These calculated values have been blurred a little, so none is exact

Compound & Case & Functional & Remark & Result \\
\hline
monoclinic HfO$_2$ & defect pair of substitutional C on the O site and the O vacancy & approximate HSE06 & - & E$_{bind}$ for neutral defects (positive means attraction) 4.34 eV \\
hafnon (HfSiO$_4$) & defect pair of substitutional Al on the Si site and substitutional P on the Si site & approximate HSE06 & Al_Si–P_Si(-2) has rearranged away from the named sites & (0/2-) level relative to the valence band maximum 6.06 eV \\
α-GaN & defect pair of substitutional Fe on the Ga site and substitutional P on the N site & approximate HSE06 & - & E$_{bind}$ for neutral defects (positive means attraction) -0.04 eV \\
α-quartz GeO$_2$ & defect pair of substitutional Hf on the Ge site and the Ge vacancy & approximate HSE06 & Hf_Ge–v_Ge(-4) may not be converged; v_Ge(-4) may not be converged; v_Ge can rearrange into a lower defect & E$_{bind}$ for Hf$_{Ge}^{0}$ + V$_{Ge}^{4-}$ -> (Hf$_{Ge}$–V$_{Ge}$)$^{4-}$ (positive means attraction) 1.56 eV \\